Values estimated by a neural network for real and hypothetical materials.

formula & functional & remark & work of separation [J/m²] \\
\hline
film of β-Mn-type Mo$_3$Al$_2$C (110) on tetragonal TiGa$_3$ (112) & ML-r2SCAN+rVV10 & this method failed a lab check & 3.28 \\
film of trigonal Te (10$\bar{1}$0) on tetragonal Ba$_2$SnO$_4$ (001) & ML-r2SCAN+rVV10 & this method failed a lab check & 0.40 \\
film of trigonal MgI$_2$ (0001) on rhombohedral Ba$_2$BiSbO$_6$ (0001) & ML-r2SCAN+rVV10 & this method failed a lab check & 0.19 \\
film of TiSi2-type RuAl$_2$ (111) on orthorhombic SiSe$_2$ (110) & ML-r2SCAN+rVV10 & this method failed a lab check & 0.49 \\